Estimates, from a fitted model

# ML-estimated volume per atom [Å³]; ML-estimated highest phonon frequency [cm⁻¹]
CaH6CO6 9.1 3800
TeH₉Se₂O₃F₅ 11.8 2600
ZrHg3S2F6 17.6 560
V₂ScPrO₈ 13.5 920
Cr₂P₄S₁₃ 22 630
Te₆AgGaP₂ 29 400
MoSmO₄Cl 17.3 870
PdHgNi 15.0 230
Nb₂Ca₆Na₂As₂O₁₇ 13.5 880
Rh₁₃Ce₃B₂ 15.0 440
PrPTe 26 330
LaH5Se2O8 11.9 2100
Mg₂K₄B₂C₄O₁₅ 12.2 1600
AgLaO₂ 19.3 570
ZnRbBP₂O₁₁ 14.9 1400
C₄H₅NO₄Cu 9.8 3400
Be₃₃Y₄Ge₁₆ [I4̄3d] 12.7 620
La₂CaO₄ 15.8 570
KSe6Zr2 27 270
La₃.₉Gd₀.₁O 28 250
LaH₀.₆₄₄F₀.₂₇₆I₂ 32 720
TmLuNi3 16.3 260
SnV₂C₁₀Br₂O₁₀ 18.6 2100
NaLiTe₀.₈S₀.₂ 24 350
K₂NiS₂O₆ [R3̄m] 14.7 1000
SnPF 20 450
NiNa₂GeO₄ 13.0 820
AgGdBaS₃ 24 270
P₃C₁₀Cl₅ 19.1 1800
CuSb₂ 23 190
VH₆C₂SN₃O₄ 10.4 3400
CuH₈C₃NF₂ 8.9 3300